Compound, Space group, Case, Theory, Remark, Electron affinity [eV]
HfO2, "P21/c, #14", "(010)-oriented surface, from the bulk band edges", ML-r2SCAN meta-GGA, -, 3.12
ZnSe, "P63mc, #186", "(10-10)-oriented surface, from the bulk band edges", ML-HSE06 hybrid DFT, -, 3.95
Ge6S7, "Cmcm, #63", "(101)-oriented surface, from the bulk band edges", ML-r2SCAN meta-GGA, -, 4.05
ScAlTiO5, "Amm2, #38", "(001)-oriented surface, from the bulk band edges", ML-r2SCAN meta-GGA, -, 3.19
Ca2CoNbO6, C2/m, "(10-2) surface, from the bulk band edges", ML-r2SCAN+U, -, 4.16
AgMgInTe3, "Cm, #8", "(11-1)-oriented surface, from the bulk band edges", ML-HSE06 hybrid DFT, -, 4.19
CdZrN2, "R-3m, #166", "(10-14)-oriented surface, from the bulk band edges", ML-HSE06 hybrid DFT, -, 2.30
LaS2F7, Pmm2, "(010) surface, from the bulk band edges", ML-r2SCAN meta-GGA, -, 3.50
ZnP2, "P21/c, #14", "(001)-oriented surface, from the bulk band edges", ML-r2SCAN meta-GGA, -, 3.86
MgCdTe2, Cm, "(30-1) surface, from the bulk band edges", ML-r2SCAN+rVV10, -, 3.77
Y4TiSi2O9F6, "Cmcm, #63", "(112)-oriented surface, from the bulk band edges", ML-HSE06 hybrid DFT, -, 3.46
VBi2AsO8, "P-1, #2", "(010)-oriented surface, from the bulk band edges", ML-r2SCAN meta-GGA, -, 4.62
C10H8Cl2O3, "Cc, #9", "(10-1)-oriented surface, from the bulk band edges", ML-r2SCAN+rVV10, -, 2.83
LaRh3(CO3)4, "R32, #155", "(0001)-oriented surface, from the bulk band edges", ML-r2SCAN meta-GGA, -, 3.68
BaAl2Te2Se2, Cccm, "(110) surface, from the bulk band edges", ML-HSE06 hybrid DFT, -, 2.79
In2SrMnO6, "P21/c, #14", "(001)-oriented surface, from the bulk band edges", ML-r2SCAN+U, -, 3.42
Ag3AsF12, "P-1, #2", "(111)-oriented surface, from the bulk band edges", ML-HSE06 hybrid DFT, -, 7.59
LaMnTeO6, P312, "(0001) surface, from the bulk band edges", ML-r2SCAN+U, -, 2.09
MgMnSe2, "P-4m2, #115", "(112)-oriented surface, from the bulk band edges", ML-HSE06 hybrid DFT, -, 3.18
Na3NiCo3O8, "R-3m, #166", "(10-11)-oriented surface, from the bulk band edges", ML-HSE06 hybrid DFT, -, 3.21
Li14CaTa2BeO14, "C2/c, #15", "(110)-oriented surface, from the bulk band edges", ML-HSE06 hybrid DFT, -, 0.19
AgPtCaO6, C2/c, "(110) surface, from the bulk band edges", ML-HSE06 hybrid DFT, -, 5.63
Sr2VO4Cl, "Pbcm, #57", "(011)-oriented surface, from the bulk band edges", ML-HSE06 hybrid DFT, -, 2.20
Cd2Ni3O8, "C2/m, #12", "(110)-oriented surface, from the bulk band edges", ML-r2SCAN+U, -, 5.36
Rb2CuAs2O7, "C2/c, #15", "(100)-oriented surface, from the bulk band edges", ML-r2SCAN meta-GGA, -, 3.36
Cu2S, "Cmcm, #63", "(010)-oriented surface, from the bulk band edges", ML-r2SCAN meta-GGA, -, 4.43
AgCd2AlS4, "I-42m, #121", "(001)-oriented surface, from the bulk band edges", ML-HSE06 hybrid DFT, -, 3.69
Zn2CdSe3, "Cc, #9", "(101)-oriented surface, from the bulk band edges", ML-r2SCAN+rVV10, -, 4.44
MgSnF6, "R-3, #148", "(01-12)-oriented surface, from the bulk band edges", ML-r2SCAN meta-GGA, -, 5.11
Ra3SrSb2O9, "C2, #5", "(11-1)-oriented surface, from the bulk band edges", ML-HSE06 hybrid DFT, -, 1.04
K2SnCl6, "P4/mnc, #128", "(101)-oriented surface, from the bulk band edges", ML-r2SCAN+rVV10, -, 4.39
HoNbO4, "I41/amd, #141", "(100)-oriented surface, from the bulk band edges", ML-HSE06 hybrid DFT, 4f levels left out, 3.15